Estimates, from a fitted model

Each compound, then its ML-estimated energy gap [eV]
VSCl: 1.45
Ni0.05V0.95Br3: 1.56
Cu2GeSnS4: 1.78
BiNiVO5: 1.98
Y2SiH2S2O12: 7.15
Sr2FeSi2Se6O [P-42_1m, tetragonal]: 2.07
Se3Bi2.1Sc0.9O10.5: 3.85
Na4Co0.96Mg0.04TeO6 [P2/c, monoclinic]: 2.46
LaSi0.96AgAs0.04S4: 3.21
Sn0.04Pb0.96S: 0.42
Mg0.08Mn0.92SiN2: 3.67
Ba1.9Tl0.1CuSe3: 1.26
Sr1.62La0.38FeSbO6: 2.16
La0.87Ce0.13P3O9: 7.53
CuIn0.89Al0.11Se2: 1.12
CsSn0.12Ge0.88Br3: 2.36
Li0.17Sr0.83Ti1.5B0.5N3: 1.86
Al1.4Ga0.6O3: 7.17
NaInO0.3Se1.7: 2.40
Ba0.75Sr0.25BrI: 5.17
BaMgAsCl: 1.99
As0.02V0.98BO3: 2.07
Ba0.99Hf0.01Nb2O6 [P2_1/c, monoclinic]: 3.47
SmSr2SbO6: 4.01